Estimates for ideal, clean interfaces

Q: What does ML-r2SCAN+rVV10 give for Pm-3m Ni3Ge(100) on P63/mcm Ta5N6(10-10)?
A: The work of interfacial separation is 5.2 J/m^2.

Q: What does ML-r2SCAN+rVV10 give for cubic YIr2(110)/face-centered cubic Ag(111)?
A: The work of interfacial separation is 2.6 J/m^2.

Q: What does ML-r2SCAN+rVV10 give for WC-type MoP(0001)/tetragonal HfO2(101) (remark: this method failed a lab check: work of separation)?
A: The work of interfacial separation is 1.9 J/m^2.

Q: What does ML-r2SCAN+rVV10 give for tetragonal Ni3P(100)/hexagonal HfB2(10-11)?
A: The work of interfacial separation is 4.1 J/m^2.